## Mg₄Zn₄CoCu₂ (P-6m2, hexagonal)
ML-r2SCAN results
plasma frequency: 4.1 eV

## MgIn₂ (Cmcm, orthorhombic)
ML-r2SCAN results
plasma frequency: 8.2 eV

## PbRhMg (P-62m, hexagonal)
ML-r2SCAN, from the Fermi surface results
mean plasma frequency: 3.9 eV

## Ni₃Zn₃Se₈ (R-3m, rhombohedral)
ML-r2SCAN results
plasma frequency: 2.3 eV

## HfPd₂Ag₂ (Cmmm, orthorhombic)
ML-r2SCAN results
plasma frequency: 4.6 eV

## Sc₂Nb₄Zn₃C₃ (C2/c, monoclinic)
ML-r2SCAN results
plasma frequency: 2.2 eV

## ScRuSr4Zn2 (P63/mmc)
ML-r2SCAN results
plasma frequency: 2.2 eV

## Ti2Fe3P (P63/mmc)
ML-r2SCAN results
plasma frequency: 2.7 eV

## Ti₁₂Cu₃Ru (P4/mmm, tetragonal)
ML-r2SCAN results
plasma frequency: 2.4 eV

## LaSr₃Ni₈ (R3m, rhombohedral)
ML-r2SCAN results
plasma frequency: 2.6 eV

## Mg₇In₂Al₂ (Cm, monoclinic)
ML-r2SCAN results
plasma frequency: 5.5 eV

## BaTiCuAs₂ (I-4m2, tetragonal)
ML-r2SCAN results
plasma frequency: 2.0 eV

## Ta₅Se (Imm2, orthorhombic)
ML-r2SCAN+rVV10 results
plasma frequency: 3.1 eV

## CuLa₂Pd₈Ti (P3m1, trigonal)
ML-r2SCAN results
plasma frequency: 2.8 eV

## CaYPdCu (P4mm, tetragonal)
ML-r2SCAN results
plasma frequency: 5.1 eV

## ZrZn22CrNi8Ir2 (Cmmm)
ML-r2SCAN results
plasma frequency: 2.9 eV

## Sn₂GaAl (P4/mmm, tetragonal)
ML-r2SCAN results
plasma frequency: 9.7 eV

## CaCu₂As₂ (P4/nmm, tetragonal)
ML-r2SCAN results
plasma frequency: 4.8 eV

## La4Ni2Cu5 (P2/m)
ML-r2SCAN results
plasma frequency: 3.2 eV

## Fe₂Ge₃ (P4/mmm, tetragonal)
ML-r2SCAN results
Drude plasma frequency calculated with r2SCAN: 2.2 eV

## KSc₃Be₆Ni₁₀P₄Se₅ (P3m1, trigonal)
ML-r2SCAN results
plasma frequency: 2.5 eV

## Ta3Te5S2 (Cc)
ML-r2SCAN+rVV10 results
plasma frequency: 1.6 eV

## Fe₇Ni₄₈GeMo₈ (P4/mmm, tetragonal)
ML-r2SCAN results
plasma frequency: 2.4 eV

## LaY11 (P6/mmm)
ML-r2SCAN results
plasma frequency: 2.0 eV